| crystal | symmetry | theory | Drude plasma energy ħΩ_p [eV] |
|---|---|---|---|
| LaPd$_{2}$In$_{3}$ | P4/mmm | ML-r2SCAN | 5.06 |
| Ca$_{4}$Fe$_{3}$Rh | Pm | ML-r2SCAN | 1.98 |
| IrCu$_{6}$Si$_{2}$ | Pbam | ML-r2SCAN | 4.72 |
| TaMoIr$_{6}$ | P$\bar{6}$m2 | ML-r2SCAN | 4.85 |
| Zn$_{21}$Ag$_{2}$Sn$_{6}$Rh$_{2}$Au$_{4}$ | P4/mmm | ML-r2SCAN | 4.95 |
| NbIr$_{2}$ | I4$_{1}$/amd | ML-r2SCAN | 4.13 |
| PtIn$_{4}$Zn$_{5}$ | P4/mmm | ML-r2SCAN | 7.91 |
| Sc$_{3}$Zn$_{4}$Al$_{2}$ | C2/m | ML-r2SCAN | 4.17 |